# Machine-learning estimates for possibly hypothetical materials

Calculations on ZnGa$_{2}$VO$_{6}$ (C2/c) with ML-r2SCAN+U, with HSE06's ε∞ yield an ε$_{s}$ of 16.

Calculations on Ba$_{3}$Si$_{6}$O$_{12}$N$_{2}$ (P-3) with ML-r2SCAN yield an ε$_{s}$ of 9.

With ML-r2SCAN+U and HSE06, we obtain for Ba$_{2}$FeRh$_{3}$O$_{8}$ (R-3m) an ε$_{s}$ of 14.

With ML-r2SCAN and r2SCAN+rVV10, we obtain for ordered RbPbAs$_{0.5}$P$_{0.5}$ (P3m1) an ε$_{s}$ of 14.

Calculations on CsBiSe$_{2}$ (R-3m) with ML-r2SCAN and r2SCAN+rVV10 yield an ε$_{s}$ of 39.

With ML-r2SCAN, we obtain for K3Li2AgN2O8 (C2/m) an ε$_{s}$ of 8.

With ML-r2SCAN+U and HSE06, we obtain for Be$_{3}$CrTa$_{2}$O$_{9}$ (C2/m) an ε$_{s}$ of 15.

With ML-r2SCAN+rVV10 and PBEsol, we obtain for MnAl2Te4 (Cm) an ε$_{s}$ of 11.

With ML-r2SCAN and r2SCAN+rVV10, we obtain for SrPb$_{4}$SeS$_{4}$ (I4/m) an ε$_{s}$ of 98.

With ML-PBE0, we obtain for Sr$_{2}$GeO$_{4}$ (Pnma) an ε$_{s}$ of 8.

With ML-PBE0, we obtain for Na$_{2}$MgHf(PO$_{4}$)$_{2}$(SeO$_{4}$) (Cc) an ε$_{s}$ of 9.

Calculations on NH$_{4}$LiAsO$_{3}$F (P2$_{1}$/c) with ML-r2SCAN and r2SCAN+rVV10 yield an ε$_{s}$ of 5.3.

Calculations on NdP$_{3}$O$_{9}$·3H$_{2}$O (P-6) with ML-r2SCAN yield an ε$_{s}$ of 6.2.

Calculations on ordered CuIn$_{0.5}$Al$_{0.5}$S$_{2}$ (I-4) with ML-r2SCANh yield an ε$_{s}$ of 9.

Calculations on Zn$_{2}$PdO$_{4}$ (C2/m) with ML-HSE06 yield an ε$_{s}$ of 12.

Calculations on MgMnIr$_{4}$Se$_{8}$ (F-43m) with ML-r2SCAN and HSE06 yield an ε$_{s}$ of 12.